{"compound": "Sr₂SeO₅", "space_group": "I4mm", "method": "ML-r2SCAN", "bulk modulus [GPa]": 65}
{"compound": "Zn₂Sc₃La₉S₈", "space_group": "P3̄1m", "method": "ML-r2SCAN", "bulk modulus [GPa]": 70}
{"compound": "Zr2AgCd", "space_group": "P4/mmm", "method": "ML-r2SCAN", "bulk modulus [GPa]": 103}
{"compound": "InBiTe₂", "space_group": "R3̄m", "method": "ML-PBEsol", "bulk modulus [GPa]": 39.1}
{"compound": "SnGeAs₂", "space_group": "I4̄2d", "method": "ML-PBEsol", "bulk modulus [GPa]": 48.8}
{"compound": "GaNdSe₂", "space_group": "Cmcm", "method": "ML-r2SCAN+rVV10", "bulk modulus [GPa]": 65}
{"compound": "Ca2Fe3Co3Ni12P6", "space_group": "P31m", "method": "ML-r2SCAN", "bulk modulus [GPa]": 158}
{"compound": "CdY₂SrB₂O₈", "space_group": "P4̄2m", "method": "ML-r2SCAN", "bulk modulus [GPa]": 153}